Machine-learning estimates, not calculations

## bulk hexagonal BN, In occupying one B site with Si substituting for B as its nearest neighbour
estimated HSE06 results
energy released by the reaction In_B(0) + Si_B(-1) → In_B–Si_B(-1): 1.12 eV

## silicon, substitutional F on the Si site adjacent to a single Ni interstitial
estimated HSE06 results
defect-pair binding energy for F_Si(+2) + Ni_i(0) → F_Si–Ni_i(+2): 0.55 eV